Machine-learning estimates, not calculations

[estimated r2SCAN+rVV10] Ir(110) [Fm-3m]/LiTl(100) [Pm-3m]: interfacial work of separation = 3.3 J/m²
[estimated r2SCAN+rVV10] Pb(001) deposited on Ni2Si(101) (remark: this method has passed no lab check, and failed one on pairs that react): interfacial work of separation = 1.8 J/m²
[estimated r2SCAN+rVV10] ErAs(100) [Fm-3m]/Co2MnSi(211) [Fm-3m]: interfacial work of separation = 2.4 J/m²
[estimated r2SCAN+rVV10] TiTe2(0001) [P-3m1]/MgAu(100) [Pm-3m]: interfacial work of separation = 1.2 J/m²